Crystal	Space group	Functional	Hole density of states mass [m_e]
orthorhombic SrCuGeF6	Imma	ML-r2SCAN+U	6
triclinic SrV(PO4)2	P-1	ML-r2SCAN+U	8
monoclinic Ba2ZnB2Te6	C2/m	ML-r²SCAN	1.0
PbPr2Si2S8	Cc	ML-r²SCAN	5
orthorhombic PrGaO3	Imma	ML-r²SCAN	3.7
Rb2MgSc2GeBr12	P-31c	ML-r2SCAN+rVV10	20
orthorhombic SrYCuSeS2	Cmcm	ML-r²SCAN	1.5
rhombohedral Nb3Cu3Pb2O12	R-3c	ML-r²SCAN	7